| Formula | Method | Remark | E_form [eV/atom] |
|---|---|---|---|
| a-Si₀.₇₈Ti₀.₂₂O₁.₀₆N₀.₆₂ | ML-r2SCAN | a learned potential made the glass | -2.2 |
| amorphous As38Ge5Se45Te12 | ML-r2SCAN+D3 | a learned potential made the glass | 0.0 |
| a-Si₇As₃₃Sb₁₅Te₄₅ (at.%) | ML-r2SCAN+D3 | a learned potential made the glass | 0.1 |
| a-Si₀.₉Mg₀.₀₇Sc₀.₀₃O₁.₃₉N₀.₃₅ | ML-r2SCAN | a learned potential made the glass | -2.5 |
| a-(SiO₂)₀.₆₄₉(Al₂O₃)₀.₂₇₇(Ta₂O₅)₀.₀₇₄ | ML-r2SCAN | a learned potential made the glass | -3.0 |
| a-Sb₃₆Te₅₃Se₁₁ (at.%) | ML-r2SCAN+D3 | a learned potential made the glass | 0.0 |
| amorphous Ga20As9Se71 | ML-r2SCAN+D3 | a learned potential made the glass | -0.2 |
| amorphous Sb79Ta21 oxynitride with 29% N | ML-r2SCAN | a learned potential made the glass | -1.5 |
| a-(La₂O₃)₀.₅(Al₂O₃)₀.₂₅₄(SiO₂)₀.₂₄₆ | ML-r2SCAN | a learned potential made the glass | -3.4 |
| a-As₂₈Sb₁₅Te₅₇ (at.%) | ML-r2SCAN+D3 | a learned potential made the glass | 0.1 |
| amorphous N48Al46La6 oxynitride with 23% N | ML-r2SCAN | a learned potential made the glass | -2.2 |
| a-Si₀.₆₁La₀.₂₅Sr₀.₁₄O₀.₉₄N₀.₅₃ | ML-r2SCAN | a learned potential made the glass | -2.5 |
| a-Ga₂₄Al₁₄Se₆₂ (at.%) | ML-r2SCAN+D3 | a learned potential made the glass | -0.7 |
| a-As₁₇Te₂₀S₆₃ (at.%) | ML-r2SCAN+D3 | a learned potential made the glass | 0.0 |
| a-Si₀.₅₅Ti₀.₃₆Sc₀.₀₉O₁.₄N₀.₃₇ | ML-r2SCAN | a learned potential made the glass | -2.6 |
| a-Ge₁₄Sb₈Te₄₈S₃₀ (at.%) | ML-r2SCAN+D3 | a learned potential made the glass | -0.1 |